Approximate values from a learned model for real and hypothetical materials (not first-principles results).

At the ML-r2SCAN+U level, La2MgNiO6 [C2/m, No. 12] shows an electronic polarisability of 16.6 Å³ per formula unit.
At the ML-DFT-r2SCAN level, Y6In2Si4S5O15 [P-1, No. 2] shows an electronic polarisability of 56.7 Å³ per formula unit.
At the ML-DFT-HSE06 level, GaTiSbO6 [P42nm, No. 102] shows an electronic polarisability of 12.4 Å³ per formula unit.
According to ML-DFT-HSE06, ZnNi(SeO4)2 [R-3, No. 148] has an electronic polarisability of 14.4 Å³ per formula unit.
At the ML-DFT-HSE06 level, Mo2Co2AlSb [P23, No. 195] shows an electronic polarisability of 17.8 Å³ per formula unit.
At the ML-DFT-HSE06 level, SrPtO3 [Cmcm, No. 63] shows an electronic polarisability of 9.4 Å³ per formula unit.
According to ML-DFT-HSE06, TiMnO4 [I41md, No. 109] has an electronic polarisability of 9.5 Å³ per formula unit.
According to ML-DFT-r2SCAN, calcium pyroantimonate [Pnma, No. 62] has an electronic polarisability of 15.9 Å³ per formula unit.
At the ML-DFT-r2SCAN level, Rb2U3O8(IO3)2 [P-1, No. 2] shows an electronic polarisability of 43.9 Å³ per formula unit.
According to ML-PBEsol+U, TlFeF4 [C2/c] has an electronic polarisability of 9.2 Å³ per formula unit.
According to ML-DFT-HSE06, La2S2O7 [Pnnm] has an electronic polarisability of 16.7 Å³ per formula unit.
According to ML-DFT-r2SCAN, Ba3Sr5Zn5Cd2W5O30 [P21/c] has an electronic polarisability of 57.6 Å³ per formula unit.
At the ML-DFT-r2SCAN level, Sc3TaO7 [P-1] shows an electronic polarisability of 16.2 Å³ per formula unit.
According to ML-r2SCAN+U and HSE06, V2As3PO12 [Pmma, No. 51] has an electronic polarisability of 25.4 Å³ per formula unit.
At the ML-DFT-HSE06 level, Mg3HfZr2N6 [C2/m, No. 12] shows an electronic polarisability of 21.6 Å³ per formula unit.
At the ML-r2SCAN and r2SCAN+rVV10 level, HgP2Se6 [C2, No. 5] shows an electronic polarisability of 41.8 Å³ per formula unit.